| Crystal | Method | Remark | Formation energy per atom [eV/atom] |
|---|---|---|---|
| Te-Ge-As glass (14 at.% Ge and 11 at.% As, balance Te) | ML-r2SCAN+D3 | a learned potential made the glass | 0.10 |
| amorphous Y10Se90 | ML-r2SCAN+D3 | a learned potential made the glass | -0.15 |
| SiAlTiON glass (18.6 at.% Si, 11.9 at.% Al, 6.7 at.% Ti, 51.5 at.% O and 11.3 at.% N) | ML-r2SCAN | a learned potential made the glass | -2.62 |
| Se-S glass (32 at.% S, balance Se) | ML-r2SCAN+D3 | a learned potential made the glass | 0.08 |
| silicon aluminum magnesium oxide glass (Si0.82Al0.14Mg0.04O1.89) | ML-r2SCAN | a learned potential made the glass | -2.93 |
| SiTiYON glass (19.1 at.% Si, 9.4 at.% Ti, 9 at.% Y, 46.2 at.% O and 16.2 at.% N) | ML-r2SCAN | a learned potential made the glass | -2.65 |
| amorphous Al49Si28Sc18Yb5 oxynitride with 11% N | ML-r2SCAN | a learned potential made the glass | -2.94 |
| Ge-Te-Se glass (29 at.% Te and 26 at.% Se, balance Ge) | ML-r2SCAN+D3 | a learned potential made the glass | -0.04 |
| Te-Pb-Ga glass (14 at.% Pb and 6 at.% Ga, balance Te) | ML-r2SCAN+D3 | a learned potential made the glass | -0.07 |
| As-Se-S-Si glass (28 at.% Se, 23 at.% S and 7 at.% Si, balance As) | ML-r2SCAN+D3 | a learned potential made the glass | -0.12 |
| amorphous Sb80Sc20 oxynitride with 36% N | ML-r2SCAN | a learned potential made the glass | -1.39 |
| amorphous As34Ga17Te49 | ML-r2SCAN+D3 | a learned potential made the glass | -0.04 |
| AlSiScON glass (17 at.% Al, 13.9 at.% Si, 8.7 at.% Sc, 48.3 at.% O and 12.1 at.% N) | ML-r2SCAN | a learned potential made the glass | -2.76 |
| amorphous Si10Ge6Te68Se16 | ML-r2SCAN+D3 | a learned potential made the glass | 0.00 |
| Se-Si-Ge glass (24 at.% Si and 13 at.% Ge, balance Se) | ML-r2SCAN+D3 | a learned potential made the glass | -0.31 |
| SiTaScON glass (27.6 at.% Si, 4.7 at.% Ta, 3.6 at.% Sc, 48.1 at.% O and 16 at.% N) | ML-r2SCAN | a learned potential made the glass | -2.43 |